formula  functional  result
AlGaSb (Al fraction 0.6875)/InAs interface, coherently strained to (001)-oriented InAs0.4375Sb0.5625  ML-HSE06+SOC  predicted band gap Eg of Al0.6875Ga0.3125Sb 0.95 eV
InAlAs (In fraction 0.3125)/InGaAs (In fraction 0.5625) interface, coherently strained to (001)-oriented GaAs  ML-HSE06+SOC  predicted band gap Eg of In0.3125Al0.6875As 1.76 eV
ZnSe0.6875Te0.3125/Hg0.1875Mg0.8125S on GaAs(001)  ML-HSE06+SOC  predicted band gap Eg of ZnSe0.6875Te0.3125 1.86 eV
SiGe (Ge fraction 0.25)/SiGe (Ge fraction 0.125) interface, coherently strained to (001)-oriented Ge  ML-HSE06+SOC  predicted band gap Eg of Si0.75Ge0.25 0.533 eV
InP/CdSSe (Se fraction 0.5625) interface, coherently strained to (001)-oriented InP  ML-HSE06+SOC  predicted band gap Eg of InP 1.40 eV
InGaAs (In fraction 0.375)/Hg0.25Zn0.75S0.5Se0.5 interface, coherently strained to (001)-oriented Si0.53125Ge0.46875  ML-HSE06+SOC  predicted band gap Eg of In0.375Ga0.625As 0.78 eV
Cd0.875Mg0.125S0.8125Se0.1875/CdMgSe (Cd fraction 0.4375) interface, coherently strained to (001)-oriented InP  ML-HSE06+SOC  predicted band gap Eg of Cd0.875Mg0.125S0.8125Se0.1875 2.15 eV
In0.9375Ga0.0625As/In0.6875Al0.3125As0.125P0.875 on InP(110)  ML-HSE06+SOC  predicted band gap Eg of In0.9375Ga0.0625As 0.356 eV
CdSeTe (Te fraction 0.375)/MgTe interface, coherently strained to (001)-oriented CdSe0.75Te0.25  ML-HSE06+SOC  predicted band gap Eg of CdSe0.625Te0.375 1.12 eV
InGaAs (In fraction 0.375)/Hg0.25Zn0.375Mg0.375S0.4375Se0.5625 interface, coherently strained to (110)-oriented InP  ML-HSE06+SOC  predicted band gap Eg of In0.375Ga0.625As 0.56 eV
Ge/AlGaAs (Al fraction 0.4375) interface, coherently strained to (110)-oriented GaAs0.3125P0.6875  ML-HSE06+SOC  predicted band gap Eg of Ge 0.547 eV
Ge/GaPSb (Sb fraction 0.6875) interface, coherently strained to (110)-oriented Ge  ML-HSE06+SOC  predicted band gap Eg of Ge 0.70 eV
GaAs/InGaSb (In fraction 0.1875) interface, coherently strained to (110)-oriented GaSb  ML-HSE06+SOC  predicted band gap Eg of GaAs 0.183 eV
CdSSe (Se fraction 0.3125)/ZnSe interface, coherently strained to (001)-oriented GaAs  ML-HSE06+SOC  predicted band gap Eg of CdS0.6875Se0.3125 1.71 eV
Zn0.1875Cd0.8125Se/In0.625Ga0.375As on Zn0.125Cd0.875Se(001)  ML-HSE06+SOC  predicted band gap Eg of Zn0.1875Cd0.8125Se 1.46 eV
InGaAs (In fraction 0.8125)/Al0.125Ga0.875As0.1875Sb0.8125 interface, coherently strained to (110)-oriented GaSb  ML-HSE06+SOC  predicted band gap Eg of In0.8125Ga0.1875As 0.223 eV
In0.6875Ga0.3125As0.75Sb0.25/GaAs0.125Sb0.875 on GaSb(001)  ML-HSE06+SOC  predicted band gap Eg of In0.6875Ga0.3125As0.75Sb0.25 0.137 eV
In0.375Ga0.625As0.3125P0.6875/HgMgS (Hg fraction 0.5625) interface, coherently strained to (001)-oriented Zn0.875Cd0.125Se  ML-HSE06+SOC  predicted band gap Eg of In0.375Ga0.625As0.3125P0.6875 1.55 eV
ZnCdSe (Zn fraction 0.4375)/AlAsSb (Sb fraction 0.3125) interface, coherently strained to (001)-oriented ZnTe  ML-HSE06+SOC  predicted band gap Eg of Zn0.4375Cd0.5625Se 1.50 eV
CdZnO (Cd fraction 0.125)/AlGaN (Al fraction 0.875) interface, coherently strained to (0001)-oriented GaN  ML-HSE06+SOC  predicted band gap Eg of Cd0.125Zn0.875O 2.05 eV
In0.5625Al0.1875Ga0.25As/Zn0.0625Mg0.9375S0.75Se0.25 on In0.375Al0.625As(001)  ML-HSE06+SOC  predicted band gap Eg of In0.5625Al0.1875Ga0.25As 0.91 eV
InAsP (P fraction 0.4375)/MgSTe (Te fraction 0.5) interface, coherently strained to (001)-oriented InP  ML-HSE06+SOC  predicted band gap Eg of InAs0.5625P0.4375 0.76 eV
InGaAs (In fraction 0.3125)/In0.5625Al0.0625Ga0.375As0.5625P0.4375 interface, coherently strained to (001)-oriented InP  ML-HSE06+SOC  predicted band gap Eg of In0.3125Ga0.6875As 0.60 eV
AlGaAs (Al fraction 0.5)/AlAsSb (Sb fraction 0.375) interface, coherently strained to (110)-oriented Ge  ML-HSE06+SOC  predicted band gap Eg of Al0.5Ga0.5As 1.93 eV
Zn0.1875Cd0.8125S0.625Se0.375/AlGaAs (Al fraction 0.6875) interface, coherently strained to (001)-oriented GaAs  ML-HSE06+SOC  predicted band gap Eg of Zn0.1875Cd0.8125S0.625Se0.375 1.79 eV
GaSb/In0.6875Al0.0625Ga0.25As0.75Sb0.25 on GaSb(001)  ML-HSE06+SOC  predicted band gap Eg of GaSb 0.59 eV
InAlSb (In fraction 0.875)/InAlSb (In fraction 0.4375) interface, coherently strained to (001)-oriented InP  ML-HSE06+SOC  predicted band gap Eg of In0.875Al0.125Sb 0.267 eV
HgZnTe (Hg fraction 0.5)/GaAlSb (Ga fraction 0.8125) interface, coherently strained to (001)-oriented In0.4375Ga0.5625As  ML-HSE06+SOC  predicted band gap Eg of Hg0.5Zn0.5Te 0.64 eV
AlGaAs (Al fraction 0.8125)/In0.5Al0.0625Ga0.4375P interface, coherently strained to (001)-oriented GaAs  ML-HSE06+SOC  predicted band gap Eg of Al0.8125Ga0.1875As 1.97 eV
InAlP (In fraction 0.3125)/In0.4375Al0.125Ga0.4375P interface, coherently strained to (001)-oriented GaAs  ML-HSE06+SOC  predicted band gap Eg of In0.3125Al0.6875P 2.09 eV
InGaSb (In fraction 0.0625)/In0.25Al0.5625Ga0.1875P interface, coherently strained to (001)-oriented In0.25Al0.75P  ML-HSE06+SOC  predicted band gap Eg of In0.0625Ga0.9375Sb 0.358 eV
HgMgSe (Hg fraction 0.3125)/In0.25Al0.75As0.4375Sb0.5625 interface, coherently strained to (001)-oriented GaSb  ML-HSE06+SOC  predicted band gap Eg of Hg0.3125Mg0.6875Se 1.80 eV